Output of a DFT surrogate for possibly hypothetical materials (not calculations)

1. Ta–GaN(0001) interface: ML-r²SCAN with HSE06 band edges (remark: this method failed a lab check) electron Schottky barrier 0.58 eV
2. ZrW₂–AlP(001) interface: ML-r²SCAN with HSE06 band edges (remark: this method failed a lab check) electron Schottky barrier 0.48 eV